Surrogate-model predictions for possibly hypothetical materials

ML-DFT (r2SCAN) predicts that Cs2TeSeS in Cc has an electronic permittivity by r2SCAN of 5.44.

ML-DFT (r2SCAN) predicts that Co2Te3O8 in R3m has an electronic permittivity of 4.57.

ML-hybrid DFT (HSE06) gives Pb2CrAsO6 in P21/m an electronic permittivity of 5.42.

ML-DFT (r2SCAN) predicts that CaDyMg3Co3O10 in P-1 has an electronic permittivity of 5.62.

ML-DFT (r2SCAN) predicts that BiCdNpO6 in P-31c has an electronic permittivity of 6.19.

ML-hybrid DFT (HSE06) gives Sr3TiFe2O11 in P63/m an electronic permittivity of 4.66.

ML-r²SCAN and HSE06 predicts that InAlS2 in I-4m2 has an electronic permittivity of 7.26.

ML-r²SCAN+U and HSE06 gives SrV2Tc2SO12 in R3 an electronic permittivity of 4.48.